Learned estimates of DFT results for known or invented materials (not first-principles results):

MoTa5La4K2O21 (space group No. 127) by ML-PBE0 -> static permittivity 40.6
film of monoclinic InNbO4(110) on Ca2HfS4(001) [I4/mmm] by ML-r²SCAN+rVV10 with HSE06 band edges -> valence offset (film less substrate) -2.13 eV